Task: estimate the ML-r2SCAN+rVV10 with HSE06 band edges result for Fd3̄m LaRu₂(111) on Pnma LaGaO₃(110) (remark: this method failed a lab check).
Answer: Schottky barrier height for electrons 1.80 eV

Task: estimate the ML-r2SCAN+rVV10 with HSE06 band edges result for Fm3̄m TiN(100) on F4̄3m BN(100) (remark: this method failed a lab check).
Answer: Schottky barrier height for electrons 3.16 eV

Q: What does ML-r2SCAN+rVV10 with HSE06 band edges give for P6/mmm HfB₂(101̄1) on Pna2₁ CdP₂(100) (remark: this method failed a lab check)?
A: The Schottky barrier height for electrons is 0.96 eV.

Q: What does ML-r2SCAN+rVV10 with HSE06 band edges give for Pm3̄m RuAl(110) on Pnma YF₃(010) (remark: this method failed a lab check)?
A: The Schottky barrier height for electrons is 3.67 eV.

Q: What does ML-r2SCAN+rVV10 with HSE06 band edges give for Pnma FeB(001) on Fm3̄m NaBr(100) (remark: this method failed a lab check)?
A: The Schottky barrier height for electrons is 2.13 eV.

Q: What does ML-r2SCAN+rVV10 with HSE06 band edges give for Fm3̄m Pt(111) on P2₁2₁2₁ BaSiO₃(001) (remark: this method failed a lab check)?
A: The Schottky barrier height for electrons is 3.35 eV.

Task: estimate the ML-r2SCAN+rVV10 with HSE06 band edges result for Pm-3m PrMg(100) on P21/c As2Se3(010) (remark: this method failed a lab check; 4f levels left out).
Answer: Schottky barrier height for electrons 1.11 eV

Task: estimate the ML-r2SCAN+rVV10 with HSE06 band edges result for R32 Ni₃S₂(101̄1) on R3̄m AgScO₂(011̄2) (remark: this method failed a lab check).
Answer: Schottky barrier height for electrons 1.54 eV

Q: What does ML-r2SCAN+rVV10 with HSE06 band edges give for Pm3̄m TbMg(111) on I4/mmm Ba₂ZrO₄(001) (remark: this method failed a lab check; 4f levels left out)?
A: The Schottky barrier height for electrons is 0.19 eV.

Q: What does ML-r2SCAN+rVV10 with HSE06 band edges give for P4/mmm TiAl(001) on F-43m InAs(100) (remark: this method failed a lab check)?
A: The Schottky barrier height for electrons is -0.16 eV.

Q: What does ML-r2SCAN+rVV10 with HSE06 band edges give for P3̄m1 Ag₂F(101̄0) on P4/nmm BaZrN₂(001) (remark: this method failed a lab check)?
A: The Schottky barrier height for electrons is 1.50 eV.

Q: What does ML-r2SCAN+rVV10 with HSE06 band edges give for Fm3̄m Cu(100) on Cmc2₁ Cs₂S₃(010) (remark: this method failed a lab check)?
A: The Schottky barrier height for electrons is 0.88 eV.

Task: estimate the ML-r2SCAN+rVV10 with HSE06 band edges result for Im3̄m Cr(100) on P4₂/mnm GeO₂(101) (remark: this method failed a lab check).
Answer: Schottky barrier height for electrons 0.39 eV

Q: What does ML-r2SCAN+rVV10 with HSE06 band edges give for Im3̄m Li(111) on Pnna BiTaO₄(010) (remark: this method failed a lab check)?
A: The Schottky barrier height for electrons is 0.74 eV.

Task: estimate the ML-r2SCAN+rVV10 with HSE06 band edges result for R3̄m Pt₂Te₃(0001) on I4̄2d ZnSiAs₂(100) (remark: this method failed a lab check).
Answer: Schottky barrier height for electrons 1.13 eV

Task: estimate the ML-r2SCAN+rVV10 with HSE06 band edges result for P3̄m1 Ta₂C(0001) on P4̄m2 AlInP₂(100) [zincblende (110)] (remark: this method failed a lab check).
Answer: Schottky barrier height for electrons 0.75 eV

Task: estimate the ML-r2SCAN+rVV10 with HSE06 band edges result for P4/mmm TiAl(110) on P4₁2₁2 SiO₂(001) (remark: this method failed a lab check).
Answer: Schottky barrier height for electrons 2.82 eV

Q: What does ML-r2SCAN+rVV10 with HSE06 band edges give for Fm3̄m VH₂(110) on Fm3̄m BaF₂(110), lattice match 2 (remark: this method failed a lab check)?
A: The Schottky barrier height for electrons is 2.14 eV.

Q: What does ML-r2SCAN+rVV10 with HSE06 band edges give for I4/mcm Mo₅Si₃(110) on P4₂/mnm MgF₂(110), lattice match 3 (remark: this method failed a lab check)?
A: The Schottky barrier height for electrons is 2.64 eV.

Task: estimate the ML-r2SCAN+rVV10 with HSE06 band edges result for Fm3̄m DyH₂(110) on R3̄m NaYS₂(101̄4) (remark: this method failed a lab check; 4f levels left out).
Answer: Schottky barrier height for electrons 0.18 eV

Task: estimate the ML-r2SCAN+rVV10 with HSE06 band edges result for I4/mmm ZrAl₃(101) on I4/mmm Sr₃Ti₂O₇(001) (remark: this method failed a lab check).
Answer: Schottky barrier height for electrons 0.00 eV

Task: estimate the ML-r2SCAN+rVV10 with HSE06 band edges result for P4/mmm MnGa(001) on F-43m LiZnP(110) (remark: this method failed a lab check).
Answer: Schottky barrier height for electrons 0.78 eV

Task: estimate the ML-r2SCAN+rVV10 with HSE06 band edges result for P-3m1 NiTe2(0001) on Pm-3m Na3OCl(100) (remark: this method failed a lab check).
Answer: Schottky barrier height for electrons 1.65 eV

Q: What does ML-r2SCAN+rVV10 with HSE06 band edges give for Fm3̄m ThN(100) on Fm3̄m PbS(100) (remark: this method failed a lab check)?
A: The Schottky barrier height for electrons is -0.48 eV.